# Predictions of a model fitted to DFT for real and hypothetical materials

ML-r²SCAN+rVV10 with HSE06 band edges run on Fm-3m K2SnCl6(100) on Fd-3m Lu2Ti2O7(110) finished: valence band discontinuity ΔE_v (positive if higher in K2SnCl6) = -0.5 eV
ML-r²SCAN+rVV10 with HSE06 band edges run on Li2Te(110) (Fm-3m)/ZnF2(110) (P4_2/mnm) heterostructure finished: valence band discontinuity ΔE_v (positive if higher in Li2Te) = 4.3 eV
ML-r²SCAN+rVV10 with HSE06 band edges run on P4/nmm WO3(001) on Fd-3m Ge(100) finished: valence band discontinuity ΔE_v (positive if higher in WO3) = -2.5 eV
ML-r²SCAN+rVV10 with HSE06 band edges run on NaErS2(0001) (R-3m)/Ba2Bi2O5(10-1) (P2_1/c) heterostructure (remark: 4f levels left out) finished: valence band discontinuity ΔE_v (positive if higher in NaErS2) = 0.2 eV
ML-r²SCAN+rVV10 with HSE06 band edges run on SrTiN2(001) (P4/nmm)/Si3Ge(110) (P-4m2) [diamond structure (100)] heterostructure finished: valence band discontinuity ΔE_v (positive if higher in SrTiN2) = -1.3 eV
ML-r²SCAN+rVV10 with HSE06 band edges run on P3m1 CuScS2(11-20) on F-43m ZnS(110) finished: valence band discontinuity ΔE_v (positive if higher in CuScS2) = 1.1 eV
ML-r²SCAN+rVV10 with HSE06 band edges run on Fm-3m MgO(100) on I41/amd CaCrO4(110), fit 2 finished: valence band discontinuity ΔE_v (positive if higher in MgO) = 1.9 eV
ML-r²SCAN+rVV10 with HSE06 band edges run on GeO2(100) (P4_2/mnm)/SiGe(110) (F-43m) heterostructure finished: valence band discontinuity ΔE_v (positive if higher in GeO2) = -3.5 eV